Surrogate-model predictions

{"formula": "TiN(100) on Ho(10-11)", "xc": "surrogate r²SCAN+rVV10", "interfacial work of separation [J/m²]": 2.21}
{"formula": "trigonal SiO2(10-10) on Ba3P2O8(0001)", "xc": "surrogate r²SCAN+rVV10", "interfacial work of separation [J/m²]": 1.1}
{"formula": "ThIr5(10-10) on Ho(0001)", "xc": "surrogate r²SCAN+rVV10", "interfacial work of separation [J/m²]": 4.49}
{"formula": "film of Re(0001) on TiSi(001) (FeB structure)", "xc": "surrogate r²SCAN+rVV10", "remark": "this method has passed no lab check, and failed one on pairs that react", "interfacial work of separation [J/m²]": 4.22}
{"formula": "I4/mmm NbGa3(112) on Pnma GeS(001)", "xc": "surrogate r²SCAN+rVV10", "remark": "this method failed a lab check: work of separation", "interfacial work of separation [J/m²]": 0.91}
{"formula": "La2Hf2O7(110) on InGaSb2(100) [zincblende (110)]", "xc": "surrogate r²SCAN+rVV10", "interfacial work of separation [J/m²]": 0.54}
{"formula": "Ho(10-10) on Zr2Si(101)", "xc": "surrogate r²SCAN+rVV10", "interfacial work of separation [J/m²]": 2.84}
{"formula": "Pm-3m CuAu3(100) on Pm-3m HfIr3(110)", "xc": "surrogate r²SCAN+rVV10", "interfacial work of separation [J/m²]": 3.98}
{"formula": "Ti3Se4(11-20) on ZrB2(11-20)", "xc": "surrogate r²SCAN+rVV10", "interfacial work of separation [J/m²]": 1.43}
{"formula": "Pm-3m YAg(111) on P63/mmc TiSe(10-10)", "xc": "surrogate r²SCAN+rVV10", "interfacial work of separation [J/m²]": 1.55}
{"formula": "Y2C(10-14) on AlSb(110)", "xc": "surrogate r²SCAN+rVV10", "remark": "this method failed a lab check: work of separation", "interfacial work of separation [J/m²]": 1.67}
{"formula": "P42/mnm Ti2N(110) on Cmc21 Zn2PN3(100)", "xc": "surrogate r²SCAN+rVV10", "remark": "this method failed a lab check: work of separation", "interfacial work of separation [J/m²]": 2.99}
{"formula": "Fd-3m Ca2Ta2O7(100) on Fm-3m CdO(100)", "xc": "surrogate r²SCAN+rVV10", "interfacial work of separation [J/m²]": 0.92}
{"formula": "Pr(0001) on Si(111)", "xc": "surrogate r²SCAN+rVV10", "remark": "this method failed a lab check: work of separation", "interfacial work of separation [J/m²]": 3.23}
{"formula": "ZnAl2Se4(100) on CaCN2(01-12)", "xc": "surrogate r²SCAN+rVV10", "interfacial work of separation [J/m²]": 0.23}
{"formula": "bcc W(100) on ErMg(110)", "xc": "surrogate r²SCAN+rVV10", "interfacial work of separation [J/m²]": 3.74}
{"formula": "I41/amd Sn(101) on Pm-3m ScPt3(111)", "xc": "surrogate r²SCAN+rVV10", "interfacial work of separation [J/m²]": 2.58}
{"formula": "TaNi3(010) on LaH2(110)", "xc": "surrogate r²SCAN+rVV10", "interfacial work of separation [J/m²]": 2.6}
{"formula": "C2/m Y2Si2O7(110) on C2/c Ba2ZnO3(001)", "xc": "surrogate r²SCAN+rVV10", "interfacial work of separation [J/m²]": 1.41}
{"formula": "ErMg(110) on Ni3N(10-11)", "xc": "surrogate r²SCAN+rVV10", "interfacial work of separation [J/m²]": 3.97}
{"formula": "TiGa3(112) on MoP2(010)", "xc": "surrogate r²SCAN+rVV10", "interfacial work of separation [J/m²]": 1.88}
{"formula": "P63/mmc Ti2AlC(0001) on Cmcm Pd3S(111)", "xc": "surrogate r²SCAN+rVV10", "interfacial work of separation [J/m²]": 4.56}
{"formula": "TiSe2(0001) on Hf(10-10)", "xc": "surrogate r²SCAN+rVV10", "interfacial work of separation [J/m²]": 2.29}
{"formula": "Ti3SiC2(0001) on HoTl(110)", "xc": "surrogate r²SCAN+rVV10", "interfacial work of separation [J/m²]": 3.23}